Predictions of a model fitted to DFT for possibly hypothetical materials.

Within ML-r2SCAN+rVV10 with HSE06 band edges, a Co(0001) contact to 1L-Bi₂Se₃ (remark: this method failed a lab check) is found to have an electron Schottky barrier of -0.8 eV. a Pb(111) contact to 1L-SnSe was studied in ML-r2SCAN+rVV10 with HSE06 band edges (remark: this method failed a lab check), where its electron Schottky barrier equals 0.6 eV. a TiSe₂ contact to 1L-MoS₂ was studied in ML-r2SCAN+rVV10 with HSE06 band edges (remark: this method failed a lab check), where its electron Schottky barrier equals 1.2 eV. Within ML-r2SCAN+rVV10 with HSE06 band edges, an Os(0001) contact to 1L-BiOBr (remark: this method failed a lab check) is found to have an electron Schottky barrier of -0.4 eV. monolayer MoSi2N4 on NbC(100) was studied in ML-r2SCAN+rVV10 with HSE06 band edges (remark: this method failed a lab check), where its electron Schottky barrier equals 0.0 eV. Within ML-r2SCAN+rVV10 with HSE06 band edges, a Ta(110) contact to 1L-TiS₃ (remark: this method failed a lab check) is found to have an electron Schottky barrier of -0.1 eV. a Pd(111) contact to 1L-PtTe₂ was studied in ML-r2SCAN+rVV10 with HSE06 band edges (remark: this method failed a lab check), where its electron Schottky barrier equals 1.0 eV. a HfTe₂ contact to 1L-SnSe₂ was studied in ML-r2SCAN+rVV10 with HSE06 band edges (remark: this method failed a lab check), where its electron Schottky barrier equals 0.2 eV. Within ML-r2SCAN+rVV10 with HSE06 band edges, monolayer PtSe2 on TiN(100) (remark: this method failed a lab check) is found to have an electron Schottky barrier of 0.5 eV. Within ML-r2SCAN+rVV10 with HSE06 band edges, monolayer PbI2 on NbN(100) (remark: this method failed a lab check) is found to have an electron Schottky barrier of 0.1 eV. Within ML-r2SCAN+rVV10 with HSE06 band edges, a Ga(010) contact to 1L-h-BN (remark: this method failed a lab check) is found to have an electron Schottky barrier of 3.3 eV. monolayer MoSSe (Se side down) on Cu3Au(111) was studied in ML-r2SCAN+rVV10 with HSE06 band edges (remark: this method failed a lab check), where its electron Schottky barrier equals 0.8 eV. monolayer BiOCl on W(110) was studied in ML-r2SCAN+rVV10 with HSE06 band edges (remark: this method failed a lab check), where its electron Schottky barrier equals -0.4 eV. Within ML-r2SCAN+rVV10 with HSE06 band edges, a Sn(101) contact to 1L-phosphorene (remark: this method failed a lab check) is found to have an electron Schottky barrier of 0.5 eV. Within ML-r2SCAN+rVV10 with HSE06 band edges, an Y(0001) contact to 1L-MoSSe (S side down) (remark: this method failed a lab check) is found to have an electron Schottky barrier of 0.6 eV. a Ta(111) contact to 1L-WS₂ was studied in ML-r2SCAN+rVV10 with HSE06 band edges (remark: this method failed a lab check), where its electron Schottky barrier equals 0.6 eV. Within ML-r2SCAN+rVV10 with HSE06 band edges, a TiN(100) contact to 1L-SnS₂ (remark: this method failed a lab check) is found to have an electron Schottky barrier of 0.1 eV. Within ML-r2SCAN+rVV10 with HSE06 band edges, an Au(111) contact to 1L-PtSe₂ (remark: this method failed a lab check) is found to have an electron Schottky barrier of 0.8 eV. Within ML-r2SCAN+rVV10 with HSE06 band edges, a Td-MoTe₂ contact to 1L-PtS₂ (remark: this method failed a lab check) is found to have an electron Schottky barrier of 0.7 eV. an Ag(100) contact to 1L-arsenene was studied in ML-r2SCAN+rVV10 with HSE06 band edges (remark: this method failed a lab check), where its electron Schottky barrier equals 0.5 eV. Within ML-r2SCAN+rVV10 with HSE06 band edges, a ZrSiS contact to 1L-PdSe₂ (remark: this method failed a lab check) is found to have an electron Schottky barrier of 1.1 eV. Within ML-r2SCAN+rVV10 with HSE06 band edges, a Zr(0001) contact to 1L-PdSe₂ (remark: this method failed a lab check) is found to have an electron Schottky barrier of 1.2 eV. Within ML-r2SCAN+rVV10 with HSE06 band edges, monolayer SnSe2 on Ru(10-11) (remark: this method failed a lab check) is found to have an electron Schottky barrier of 0.4 eV. Within ML-r2SCAN+rVV10 with HSE06 band edges, an Au(100) contact to 1L-ZrS₃ (remark: this method failed a lab check) is found to have an electron Schottky barrier of 0.2 eV. Within ML-r2SCAN+rVV10 with HSE06 band edges, a Nb₂CS₂ contact to 1L-PtSe₂ (remark: this method failed a lab check) is found to have an electron Schottky barrier of 1.4 eV. a Zr(0001) contact to 1L-Sb₂Te₃ was studied in ML-r2SCAN+rVV10 with HSE06 band edges (remark: this method failed a lab check), where its electron Schottky barrier equals -0.1 eV. Within ML-r2SCAN+rVV10 with HSE06 band edges, a TiS₂ contact to 1L-SnO (remark: this method failed a lab check) is found to have an electron Schottky barrier of 3.2 eV. Within ML-r2SCAN+rVV10 with HSE06 band edges, a NbSe₂ contact to 1L-MoTe₂ (remark: this method failed a lab check) is found to have an electron Schottky barrier of 1.4 eV. Within ML-r2SCAN+rVV10 with HSE06 band edges, a Tl(0001) contact to 1L-WSSe (S side down) (remark: this method failed a lab check) is found to have an electron Schottky barrier of 0.2 eV. Within ML-r2SCAN+rVV10 with HSE06 band edges, monolayer SnS on VN(100) (remark: this method failed a lab check) is found to have an electron Schottky barrier of 0.6 eV. a CoSi₂(110) contact to 1L-MoSSe (Se side down) was studied in ML-r2SCAN+rVV10 with HSE06 band edges (remark: this method failed a lab check), where its electron Schottky barrier equals 0.8 eV. Within ML-r2SCAN+rVV10 with HSE06 band edges, a Zn(0001) contact to 1L-Bi₂Te₃ (remark: this method failed a lab check) is found to have an electron Schottky barrier of -0.7 eV.